> what's the room-temperature ML-estimated hardness H of Ba₀.₁₀₀₅Fe₁.₉₀₉₅Mn₀.₀₃Mo₂.₉₈O₈?
12 GPa
Yes — the room-temperature ML-estimated mean atomic volume of FeH₄N₂ is 8.9 Å³ per atom.
Ce₂GeSeO₄ has an ML-estimated enthalpy of formation that is -3.1 eV/atom.
P₃HO₈    ML-estimated band-gap energy    8.90 eV
Regarding RuPbS₀.₃O₂.₇, its ML-estimated volume modulus is 76 gigapascals.
Keep in mind that the ML-estimated bandgap of CuAl0.65Ga0.35Te2 is 1.81 eV.
Zn₄Rb₁₀Ge₄S₁₇ is associated with an ML-estimated bandgap of 3.7 eV.
The room-temperature ML-estimated mean atomic volume of Pt₁.₅Ir₃.₅B₄ is 10.98 Å³.